BaCo2GaIn in P4/nmm, tetragonal / ML-r2SCAN / reflectivity at 550 nm: 55 %
Al4C3CoV8 in P-3m1, trigonal / ML-r2SCAN / reflectivity at 550 nm: 49 %
ordered Pt2Ga0.5Al2.5 in C2/m, monoclinic / ML-r2SCAN / reflectivity at 550 nm: 55 %
Fe18Sb5Ti17 in P3, trigonal / ML-r2SCAN / reflectivity at 550 nm: 53 %
BaGa3Pd in Cm / ML-r2SCAN / reflectivity at 550 nm: 59 %
Ag2OS6V3 in Amm2, orthorhombic / ML-r2SCAN / reflectivity at 550 nm: 39 %
Ag16CaIn8Sr3Y4 in R-3m, rhombohedral / ML-r2SCAN / reflectivity at 550 nm: 59 %
CuGaGe2Sr in I-4m2, tetragonal / ML-r2SCAN / reflectivity at 550 nm: 54 %
SSb9Se5Th8 in Imm2, orthorhombic / ML-r2SCAN+rVV10 / reflectivity at 550 nm: 40 %
IrP2Zr3 in P6_3/mmc, hexagonal / ML-r2SCAN / reflectivity at 550 nm: 50 %
Al4AuLa in Cmcm, orthorhombic / ML-r2SCAN / reflectivity at 550 nm: 61 %
Sc2Pd9Sn in P4/mmm / ML-r2SCAN / reflectivity at 550 nm: 59 %
FeHg3Pt5S in R3c, rhombohedral / ML-r2SCAN / reflectivity at 550 nm: 56 %
In4Au2Ge in R-3m / ML-r2SCAN / reflectivity at 550 nm: 78 %
NdAgSi2 in Cmcm / ML-r2SCAN / reflectivity at 550 nm: 52 %
alpha-Co3Sn2 / ML-r2SCAN / reflectivity at 550 nm: 52 %